Formula	Symmetry	System	Theory	Result
InGaTeS2	Cmc2_1	-	ML-DFT-HSE06	estimated electronic band gap 2.07 eV
AgBe2AlO4	Pmn2_1	(110)-oriented surface	ML-DFT-r2SCAN	ionisation energy 5.75 eV
Cs2CuH6Pt3	P4_2/mcm	-	ML-DFT-HSE06	estimated electronic band gap 0.04 eV
FeGe on ZnTe(001)	-	-	ML-DFT-r2SCAN	interfacial energy σ 1.58 J/m^2